Estimated by a model fitted to DFT

* B2 PrMg(100) on top of marcasite-type nickel diantimonide (010): surrogate r²SCAN+rVV10 separation work 2.71 J/m^2
* tetragonal zirconium trialuminide (001) on top of cubic cesium chloride (100): surrogate r²SCAN+rVV10 (remark: this method failed a lab check: work of separation) separation work 0.53 J/m^2
* P-3m1 Ag2F(10-10) on Pm-3m NbO(100): surrogate r²SCAN+rVV10 separation work 3.06 J/m^2
* tetragonal Nb5Te4(110) on top of trigonal BaMg2Sb2(10-11): surrogate r²SCAN+rVV10 (remark: this method failed a lab check: work of separation) separation work 0.41 J/m^2
* anti-ThCr2Si2-type Gd2BiO2(001) on top of cubic calcium selenide (100): surrogate r²SCAN+rVV10 (remark: this method failed a lab check: work of separation) separation work 0.76 J/m^2
* silica(001) [I-42d] on top of orthorhombic silicon disulfide (010): surrogate r²SCAN+rVV10 separation work 0.47 J/m^2
* Fm-3m Rh(111) on P-6m2 WN(0001): surrogate r²SCAN+rVV10 separation work 6.3 J/m^2
* Pmmn Cu3Al(001) on Fm-3m NaBr(100): surrogate r²SCAN+rVV10 (remark: this method failed a lab check: work of separation) separation work 0.52 J/m^2
* interface between strontium(111) and W5Si3-structured pentatungsten trisilicide (101): surrogate r²SCAN+rVV10 (remark: this method has passed no lab check, and failed one on pairs that react) ideal work of separation (W_sep) 2.28 J/m^2
* tetragonal Ba4As2O(001) on top of cubic lead telluride (100): surrogate r²SCAN+rVV10 separation work 0.75 J/m^2
* trigonal Ti6O(0001) on top of cubic silicon(111): surrogate r²SCAN+rVV10 (remark: this method failed a lab check: work of separation) separation work 3.93 J/m^2
* C15 PrMg2(110) on top of monoclinic copper germanium sulfide (010): surrogate r²SCAN+rVV10 (remark: this method failed a lab check: work of separation) separation work 2.26 J/m^2
* orthorhombic BaPd(111) on top of hexagonal LiPd(10-11): surrogate r²SCAN+rVV10 separation work 1.47 J/m^2
* hexagonal hafnium(0001) on top of A15 Nb3Te(100): surrogate r²SCAN+rVV10 separation work 4 J/m^2
* cubic BaNbO3(100) on top of AlB2-type ThNi2(10-11): surrogate r²SCAN+rVV10 separation work 2.05 J/m^2
* cubic zirconium carbide (100) on top of β-Mn-type Mo3Al2C(100): surrogate r²SCAN+rVV10 separation work 3.31 J/m^2
* monoclinic Nb2Se(100) on top of monoclinic niobium pentoxide (001): surrogate r²SCAN+rVV10 (remark: this method failed a lab check: work of separation) separation work 1.32 J/m^2
* cubic Mo3Ge(100) on top of trigonal palladium thiophosphate (0001): surrogate r²SCAN+rVV10 (remark: this method failed a lab check: work of separation) separation work 2.14 J/m^2
* tetragonal BaNb4O6(001) on top of bcc chromium(100): surrogate r²SCAN+rVV10 separation work 2.86 J/m^2
* cubic trivanadium silicide (110) on top of cubic sodium sulfide (110): surrogate r²SCAN+rVV10 (remark: this method failed a lab check: work of separation) separation work 1.54 J/m^2
* α-Ti3AlC2(0001) on top of cubic aluminum arsenide (111)B: surrogate r²SCAN+rVV10 (remark: this method failed a lab check: work of separation) separation work 3.21 J/m^2
* tetragonal lanthanum copper oxysulfide (101) on top of orthorhombic barium chloride (001): surrogate r²SCAN+rVV10 separation work 0.64 J/m^2
* Sr(001) on TaN-ended TaN(0001) (ε-TaN structure): surrogate r²SCAN+rVV10 (remark: this method has passed no lab check, and failed one on pairs that react) ideal work of separation (W_sep) 2.48 J/m^2
* P63/mmc Ti2GaN(0001) on P-3m1 Hf2N2S(0001): surrogate r²SCAN+rVV10 (remark: this method failed a lab check: work of separation) separation work 3.48 J/m^2